Estimates from a network trained on simulations

With ML-r²SCAN+rVV10, we obtain for a (101)-oriented SrAg3Au2 surface in P4/nmm, #129 a work function of 3.63 eV.